According to ML-r²SCAN, potassium wolframate (K$_{2}$WO$_{4}$) (P4$_{2}$/m, No. 84) has an ε$_{∞}$ of 2.54.